Surrogate-model predictions

Q: What does ML-predicted HSE give for N on As's site next to W on B's site in cubic BAs (space group F-43m)?
A: The association energy (positive means attraction) for n-type limit, E_F = E_c is 1.83 eV.

Q: What does ML-estimated HSE give for the Mg_Be-N_i associate in wurtzite BeO (space group #186)?
A: The association energy (positive means attraction) for (Mg_Be–N_i) (q = +2) formed from Mg_Be (q = 0) + N_i (q = +2) is 0.4 eV.